Estimated by a model fitted to DFT

Task: estimate the ML-estimated r2SCAN result for the +2 state of S substituting O and migrating via a O vacancy in ZrO2 (tetragonal).
Answer: activation energy for migration 1.58 eV

Q: What does ML-estimated HSE06 give for the +1 state of Co(i) in SnO2 (rutile)?
A: The migration barrier is 0.51 eV.

Task: estimate the estimated r2SCAN result for the +1 state of the Ta_Be-V_Be pair in BeO (wurtzite).
Answer: migration barrier 2.72 eV

Task: estimate the surrogate HSE06 result for the interstitial Pd atom carrying total charge +1 in BN (hexagonal).
Answer: kinetic barrier to long-range diffusion 0.2 eV

Q: What does estimated HSE06 give for a single Fe interstitial immediately neighbouring the Zr_La substitutional defect in hexagonal La2O3?
A: The complex binding energy, Zr_La(+1) + Fe_i(+3) → Zr_La–Fe_i(+4) is 0.2 eV.

Q: What does ML-predicted HSE06 give for the Li_Hf-Ni_i pair in monoclinic HfO2?
A: The binding energy (positive if they attract) (Li_Hf(-3) + Ni_i(0) → Li_Hf–Ni_i(-3)) is 1.22 eV.

Q: What does ML-HSE06 give for a nearest-neighbor pair of a Sn atom occupying an Al site and a Ge atom occupying an Al site in wurtzite AlN [P63mc] (remark: shallow levels aren't counted)?
A: The +2/0 ionization level above the VBM is 3.91 eV.

Q: What does ML-predicted HSE06 give for the -3 state of substitutional Re on the Ga sublattice diffusing with a Ga vacancy in Ga2O3 [C2/m] (β-phase)?
A: The rate-limiting migration barrier is 2.61 eV.

Task: estimate the ML-HSE06 result for As migration by the vacancy mechanism in GaN [P63mc] (wurtzite, on Ga's site, paired with a vacancy of Ga, charge -1).
Answer: rate-limiting migration barrier 3.05 eV

Task: estimate the estimated HSE06 result for a complex of a vanadium interstitial defect and a P atom occupying a Mg lattice site in rocksalt MgO (remark: shallow levels aren't counted).
Answer: (-/2-) defect level above the top of the valence band 6.16 eV

Q: What does estimated HSE06 give for K on Ga's site next to N on As's site in cubic GaAs?
A: The Fermi-level-dependent binding energy at mid-gap is 1.09 eV.

Task: estimate the estimated HSE06 result for a nearest-neighbor pair of a Be interstitial and Ge in place of one Al atom in corundum (Al2O3).
Answer: defect-pair binding energy for Ge_Al(-1) + Be_i(0) → Ge_Al–Be_i(-1) 1.41 eV

Task: estimate the estimated HSE06 result for the Re_Mo-Si_Mo pair in 2H-MoS2 [P63/mmc].
Answer: binding energy (positive if they attract) (between neutral defects) 1.05 eV

Q: What does ML-predicted HSE06 give for substitutional La on the C sublattice paired with a F_i interstitial in 3C-SiC [F-43m] (remark: shallow levels aren't counted)?
A: The transition level above valence band (0/-1) is 1.87 eV.

Q: What does ML-predicted r2SCAN give for Sb(Si) diffusing via V(Si) in the 0 charge state in silicon?
A: The migration barrier is 1.28 eV.

Q: What does ML-predicted HSE06 give for the nearest-neighbour configuration of an interstitial Co atom and an interstitial Mn atom in diamond-cubic Ge [Fd-3m]?
A: The pair binding energy (Co_i(+1) + Mn_i(0) + e⁻ → Co_i–Mn_i(0)) is 0.47 eV.

Q: What does ML-estimated HSE06 give for the Nb_Al-H_i complex in rhombohedral LaAlO3 [R-3c] (remark: shallow levels aren't counted)?
A: The +3/+1 ionization level above the VBM is 3.56 eV.

Task: estimate the ML-predicted HSE06 result for interstitial C in the first coordination shell of Mg substituting for Si in α-quartz SiO2.
Answer: neutral binding energy 5.39 eV

Task: estimate the estimated HSE06 result for Cu on the C site paired with a Na atom at an interstitial site in diamond (C).
Answer: binding energy (positive if they attract) (Cu_C(-1) + Na_i(+1) → Cu_C–Na_i(0)) 2.85 eV

Q: What does ML-predicted HSE06 give for diffusing Ta interstitials in charge state 0 in GaP (zinc-blende)?
A: The migration energy is 1.69 eV.

Task: estimate the ML-r2SCAN result for the As interstitial in the 0 charge state in ZnS [F-43m] (zinc-blende).
Answer: migration barrier 0.66 eV

Q: What does surrogate r2SCAN give for Ti on interstitial sites with charge 0 in ZnSe [F-43m] (zinc-blende)?
A: The migration enthalpy is 1.15 eV.

Task: estimate the surrogate HSE06 result for a single Zr atom replacing In immediately neighbouring Be substituting for In in bixbyite In2O3 [Ia-3].
Answer: energy released by the reaction Be_In(+1) + Zr_In(+1) → Be_In–Zr_In(+2) -0.06 eV

Q: What does surrogate r2SCAN give for the +1 state of interstitial As in GeO2 (α-quartz)?
A: The diffusion barrier is 0.98 eV.

Task: estimate the ML-predicted HSE06 result for Al on Ti's site next to Mg on Sr's site in tetragonal SrTiO3 (remark: shallow levels aren't counted).
Answer: transition level above valence band (+1/-1) 0.45 eV

Task: estimate the ML-estimated HSE06 result for the Cl_O-V_O pair in hafnon (HfSiO4).
Answer: binding energy, neutral complex from neutral partners 1.25 eV

Task: estimate the ML-HSE06 result for a sulfur atom occupying an oxygen site beside carbon replacing an oxygen atom in HfZrO4 [Pc] (an ordered alloy).
Answer: E_B (neutral) 1.56 eV